LiCu4O5 (space group I4/m), neutral copper monovacancy, Cu-rich by ML-r²SCAN → E_f 2.3 eV
LaScIn (space group P-62m), neutral Sc vacancy, Sc-rich by ML-r²SCAN → E_f 1.6 eV
La3Ni2Si2N3 (space group I4/mmm), neutral N vacancy, N-rich by ML-GGA-PBEsol → E_f 2.5 eV
Cd2MoSO8 (space group I-4), neutral oxygen monovacancy, O-rich by ML-r²SCAN → E_f 2.8 eV
Li2Mo3Se4 (space group P1), neutral Mo vacancy, Mo-rich by ML-r²SCAN → E_f 2.5 eV
RhPd (space group C2/m), neutral palladium monovacancy, Pd-rich by ML-r²SCAN → E_f 1.4 eV
Ca2SnN (space group P2_1/m), neutral nitrogen monovacancy, N-rich by ML-r²SCAN → E_f 1.5 eV
Si8Sn3Te15 (space group R3m), neutral silicon monovacancy, Si-rich by ML-r2SCAN+rVV10 → E_f 0.0 eV
Au3Co20B6 (space group Fm-3m), neutral Au vacancy, Au-rich by ML-r²SCAN → E_f 0.8 eV
Tl2Ca2Te3 (space group R-3m), neutral Te vacancy, Te-rich by ML-r2SCAN+rVV10 → E_f 3.6 eV
V7Sb3O24 (space group P1), neutral oxygen monovacancy, O-rich by ML-r2SCAN+U → E_f 2.0 eV
Ba4CdRe2O12 (space group R-3m), neutral oxygen monovacancy, O-rich by ML-r²SCAN → E_f 3.9 eV